CeMg16Si7O32 (#215) / ML-r²SCAN / hole eff. mass: 13 m_0
NaBiW2O8 (I-4) / ML-r²SCAN / hole eff. mass: 1.8 m_0
GaSiS3 (P-31m) / ML-r²SCAN+rVV10 / hole eff. mass: 1.1 m_0
LiMgTlF6 (#102) / ML-r²SCAN+U / hole eff. mass: 4 m_0
Al2MgCl8 (#12) / ML-r²SCAN+rVV10 / hole eff. mass: 5 m_0
Cd5(BO3)3F (#8) / ML-r²SCAN / hole eff. mass: 4 m_0
GaSn3MoF15 (#65) / ML-r²SCAN+U / hole eff. mass: 3.0 m_0
BaMnBr4 (#33) / ML-r²SCAN+U+rVV10 / hole eff. mass: 6 m_0
RbYCl4 (P2/c) / ML-r²SCAN+rVV10 / hole eff. mass: 4 m_0
BaBe2Si2O7 (#62) / ML-r²SCAN / hole eff. mass: 6 m_0
Li2TcBr5Cl (#107) / ML-r²SCAN+rVV10 / hole eff. mass: 1.9 m_0
CdScUO6 (#163) / ML-r²SCAN / hole eff. mass: 2.4 m_0